monoclinic NaSrCrO4 (P21/m, monoclinic); ML-r²SCAN+U; electron effective mass: 7.6 m_0